Machine-learning estimates, not calculations

| compound | method | remark | work of separation [J/m²] |
|---|---|---|---|
| Sr(001)/rock salt-structured SrO(110) stack | ML-r2SCAN+rVV10 | this method failed a lab check: a work of adhesion's change between two substrates | 1.13 |
| Ru(0001)/N-ended antiperovskite-structured Ti<sub>3</sub>AlN(111) stack | ML-r2SCAN+rVV10 | this method has passed no lab check, and failed one on pairs that react | 4.51 |
| cubic Mo<sub>3</sub>Ge(111) grown on tetragonal MgSiAs<sub>2</sub>(100) | ML-r2SCAN+rVV10 | this method failed a lab check: work of separation | 3.15 |
| hexagonal Zr(10-10) grown on rhombohedral GaF<sub>3</sub>(01-12) | ML-r2SCAN+rVV10 | this method failed a lab check: work of separation | 2.66 |
| P63/mcm Sc5Si3(0001) on F-43m GaAs(111)A | ML-r2SCAN+rVV10 | this method failed a lab check: work of separation | 2.51 |
| P63/mmc Pt2B(0001) on Fd-3m Mg2GeO4(111) | ML-r2SCAN+rVV10 | this method failed a lab check: work of separation | 2.05 |
| P63/mmc Re(0001) on P213 PdGa(110) | ML-r2SCAN+rVV10 | - | 3.64 |
| P-6m2 MoP(10-11) on Fd-3m ZrMo2(110) | ML-r2SCAN+rVV10 | - | 4.47 |